Estimates for ideal, clean interfaces

Crystal  Method  Remark  Work of separation [J/m²]
cubic Ta(100) on a trigonal Mg3Sb2(0001) substrate  estimated r2SCAN+rVV10  this method failed a lab check: work of separation  2.23
orthorhombic Ru5Si3(100) on a cubic SrTiO3(100) substrate  estimated r2SCAN+rVV10  this method failed a lab check: work of separation  1.88
Bi(0001) on Ti-ended CaTiO3(010) (orthorhombic perovskite structure)  estimated r2SCAN+rVV10  this method failed a lab check: a work of adhesion's change between two substrates  0.41
orthorhombic MoP2(111) on an orthorhombic InS(100) substrate  estimated r2SCAN+rVV10  this method failed a lab check: work of separation  0.56
tetragonal CdSnAs2(100) on a tetragonal KN3(001) substrate  estimated r2SCAN+rVV10  -  0.45
tetragonal Mo2N(100) on a hexagonal NdGa2(10-11) substrate  estimated r2SCAN+rVV10  -  2.61
rhombohedral MoB2(10-14) on a cubic Co2FeAl(100) substrate  estimated r2SCAN+rVV10  -  3.89
orthorhombic CuSe2(010) on a rhombohedral InF3(10-14) substrate  estimated r2SCAN+rVV10  this method failed a lab check: work of separation  0.63
orthorhombic Mo2C(101) on a hexagonal K3Sb(10-10) substrate  estimated r2SCAN+rVV10  this method failed a lab check: work of separation  1.19
hexagonal Ti5Si3(0001) on an orthorhombic Cu2SnTe3(101) substrate  estimated r2SCAN+rVV10  -  2.63
Pm-3m ScPt3(111) on P63/mmc Ho(0001)  estimated r2SCAN+rVV10  -  4.04
cubic YB6(111) on a hexagonal La(0001) substrate  estimated r2SCAN+rVV10  -  2.16
P63/mmc V2AlC(0001) on Fd-3m Ge(111)  estimated r2SCAN+rVV10  this method failed a lab check: work of separation  3.36
B-type pentoxide-structured Nb2O5(110) covered by Ca(001)  estimated r2SCAN+rVV10  this method failed a lab check: a work of adhesion's change between two substrates  2.31
N-terminated antiperovskite-structured Ti3AlN(111) covered by Sr(111)  estimated r2SCAN+rVV10  this method has passed no lab check, and failed one on pairs that react  1.83
hexagonal NbN(10-10) on an orthorhombic BiTaO4(010) substrate  estimated r2SCAN+rVV10  this method failed a lab check: work of separation  0.41
hexagonal Zr(0001) on a cubic LaMg2(111) substrate  estimated r2SCAN+rVV10  -  2.48
cubic Sr3SnO(100) on a monoclinic TaSb2(10-1) substrate  estimated r2SCAN+rVV10  -  1.48
orthorhombic Ca2SnO4(010) on a cubic GaN(111)A substrate  estimated r2SCAN+rVV10  -  2.75
Ni(111) on O-ended PtCoO2(0001) (delafossite structure)  estimated r2SCAN+rVV10  this method has passed no lab check, and failed one on pairs that react  3.73
cubic Ca(100) on a cubic NiSi2(111) substrate  estimated r2SCAN+rVV10  -  2.29
trigonal Ag2F(10-10) on an orthorhombic ZrSi2(010) substrate  estimated r2SCAN+rVV10  -  2.87
trigonal IrGe4(10-10) on an orthorhombic Bi2O2S(110) substrate  estimated r2SCAN+rVV10  this method failed a lab check: work of separation  0.84
P63/mmc Ru(10-10) on C2/c BiO2(001)  estimated r2SCAN+rVV10  this method failed a lab check: work of separation  2.89